Rough figures, taken from calculations and perturbed at random

approximate HSE06 run on monoclinic HfO2 (P21/c), 1NN complex of Lu substituting for Hf with the Ti-on-Hf substitution finished: transition level for +1/0 relative to the VBM = -0.46 eV